Machine-learning estimates, not calculations

crystal; method; work of separation [J/m²]
orthorhombic NiGe(011) covered by cubic LaZn(100); surrogate r2SCAN+rVV10; 2.8